Approximate values from a learned model for known or invented materials (not first-principles results):

With ML-HSE06+D3, we obtain for Zn2In4Mo3W9S32 (space group Pc) a predicted VBM–CBM gap of 1.44 eV.